Neural-network predictions:

With ML-r2SCAN+rVV10, we obtain for amorphous Sn47As45Zn8 oxide (remark: a learned potential made the glass) an energy of formation from the elements of -1.66 eV/atom.

With ML-r2SCAN, we obtain for amorphous Si0.84W0.09B0.07 (remark: a learned potential made the glass) an energy of formation from the elements of 0.31 eV/atom.

With ML-r2SCAN+rVV10, we obtain for amorphous SiBH (atomic ratio Si:B:H = 45:25:30, density 2.183 g/cm³) (remark: a learned potential made the glass) an energy of formation from the elements of 0.20 eV/atom.

With ML-r2SCAN, we obtain for amorphous Co0.64Y0.29B0.07 (remark: a learned potential made the glass) an energy of formation from the elements of -0.01 eV/atom.